Surrogate-model predictions

Q: What does estimated HSE06 give for C on O's site next to P on O's site in MgO (Fm-3m) (remark: shallow levels aren't counted)?
A: The (+5/+3) charge transition level above the VBM is 1.08 eV.

Task: estimate the surrogate HSE06 result for a defect pair of Ca incorporated on the Ti sublattice and N incorporated on the O sublattice in rutile (TiO2) (remark: shallow levels aren't counted).
Answer: (+2/-3) charge transition level above the VBM 1.75 eV

Task: estimate the ML-predicted HSE06 result for interstitial C next to interstitial Cu in diamond cubic Si (Fd-3m) (remark: shallow levels aren't counted).
Answer: acceptor ionization energy (0/-1) 0.8 eV

Q: What does surrogate HSE06 give for a defect pair of Ca incorporated on the Mo sublattice and a H interstitial in molybdenite (MoS2) (P6_3/mmc) (remark: shallow levels aren't counted)?
A: The acceptor ionization energy (0/-1) is 0.22 eV.

Q: What does ML-HSE06 give for a defect pair of a F interstitial and a Li interstitial in zinc blende Si0.5Ge0.5 (ordered arrangement of the alloy atoms) (remark: shallow levels aren't counted)?
A: The (+2/0) charge transition level above the VBM is 0.06 eV.

Task: estimate the estimated HSE06 result for a defect pair of Nb incorporated on the B sublattice and Zn incorporated on the B sublattice in h-BN (P6_3/mmc) (remark: shallow levels aren't counted).
Answer: (+1/0) charge transition level above the VBM 2.7 eV

Task: estimate the surrogate HSE06 result for a defect pair of substitutional Fe and a H interstitial in Ge (remark: shallow levels aren't counted).
Answer: (+1/-1) charge transition level above the VBM 0.41 eV

Task: estimate the estimated HSE06 result for a defect pair of Be incorporated on the Zr sublattice and Ti incorporated on the Hf sublattice in monoclinic ordered Hf0.5Zr0.5O2 (Pc) (ordered arrangement of the alloy atoms) (remark: shallow levels aren't counted).
Answer: (+1/0) charge transition level above the VBM 0.86 eV